{"formula": "Li3 N4 Na1 O12", "sg": "R32, rhombohedral", "xc": "ML-r2SCAN meta-GGA", "band-gap shift per unit pressure [meV/GPa]": 1}
{"formula": "Ba3 Cl2 O5 Tb2", "sg": "I4/mmm, tetragonal", "xc": "ML-r2SCAN meta-GGA", "remark": "4f levels left out", "band-gap shift per unit pressure [meV/GPa]": -24}
{"formula": "H6 K2 Li1 N3", "sg": "P4_2/m, tetragonal", "xc": "ML-r2SCAN meta-GGA", "band-gap shift per unit pressure [meV/GPa]": 151}
{"formula": "As1 Cu1 S4 Sn1", "sg": "Imma, orthorhombic", "xc": "ML-r2SCAN meta-GGA", "band-gap shift per unit pressure [meV/GPa]": 5}
{"formula": "Ge1 Mg2 P4 Sn1", "sg": "I-4, tetragonal", "xc": "ML-r2SCAN meta-GGA", "band-gap shift per unit pressure [meV/GPa]": 31}
{"formula": "As1 F24 V3 Zn8", "sg": "P6_3cm, hexagonal", "xc": "ML-r2SCAN+U", "band-gap shift per unit pressure [meV/GPa]": -2}
{"formula": "F2 Ge1 Ra2 Se2", "sg": "P-4m2, tetragonal", "xc": "ML-r2SCAN+rVV10", "band-gap shift per unit pressure [meV/GPa]": -54}
{"formula": "YAlS3", "sg": "P21/m", "xc": "ML-r2SCAN meta-GGA", "band-gap shift per unit pressure [meV/GPa]": -42}
{"formula": "ScO(ORb)", "sg": "Pmn21", "xc": "ML-r2SCAN+U", "band-gap shift per unit pressure [meV/GPa]": 62}
{"formula": "potassium chlorate(VII) (KClO4)", "sg": "F-43m, cubic", "xc": "ML-r2SCAN meta-GGA", "band-gap shift per unit pressure [meV/GPa]": 105}
{"formula": "ordered Hg0.5Zn0.5Se", "sg": "Pna2_1, orthorhombic", "xc": "ML-r2SCAN meta-GGA", "band-gap shift per unit pressure [meV/GPa]": 44}
{"formula": "barium palladium oxide (Ba2Pd2O7)", "sg": "P-1, triclinic", "xc": "ML-r2SCAN+U", "band-gap shift per unit pressure [meV/GPa]": -8}
{"formula": "barium palladium hafnium sulfide (Ba2PdHfS6)", "sg": "P1, triclinic", "xc": "ML-r2SCAN meta-GGA", "band-gap shift per unit pressure [meV/GPa]": -47}
{"formula": "CsTi(SO4)2", "sg": "P21/c", "xc": "ML-r2SCAN+U", "band-gap shift per unit pressure [meV/GPa]": 5}
{"formula": "Ag1 O8 P2 Ti1", "sg": "C2/m, monoclinic", "xc": "ML-r2SCAN+U", "band-gap shift per unit pressure [meV/GPa]": 18}
{"formula": "O4 Pt1 S1 Sb1 Y1", "sg": "P2_1, monoclinic", "xc": "ML-r2SCAN meta-GGA", "band-gap shift per unit pressure [meV/GPa]": -39}